| Compound | Space group | Method | Static relative permittivity |
|---|---|---|---|
| Ag16Cd7ZnMn8O32 | P-1 | ML-r²SCAN+U and HSE06 | 12.2 |
| NbSi15B8P8 | C2 | ML-r²SCAN and r²SCAN+rVV10 | 12.6 |
| Bi2Y2GdClO10 | P-43m | ML-r²SCAN and HSE06 | 24.0 |
| VRaTlS4 | P21/m | ML-DFT (r2SCAN) | 14.6 |
| Zn2OTe | I-42d | ML-DFT (r2SCAN) | 13.5 |
| Tc3CdGeP12N2 | P-1 | ML-DFT (r2SCAN) | 24.3 |
| MnGa2O4 | Fd-3m | ML-r²SCAN+U and HSE06 | 10.6 |
| Cr2Hf2SbPO12 | P42nm | ML-r²SCAN+U and HSE06 | 15.9 |
| ScGaS2 | Pnma | ML-r²SCANh | 22.6 |
| Al6Hg4O12Se | I-43m | ML-DFT (r2SCAN) | 9.4 |
| Zn2CdCa2Te5 | I-4m2 | ML-r²SCAN and r²SCAN+rVV10 | 9.8 |
| Fe4ZrSrO9 | C2/c | ML-r²SCAN+U and HSE06 | 19.2 |